1. K2Ce2S5 [Cmce]: ML-r²SCAN+rVV10 hole density of states mass 2.7 m_e
2. Y6SnP2Se3 [C2/m, No. 12]: ML-r²SCAN+rVV10 permittivity at 633 nm (ε2) 7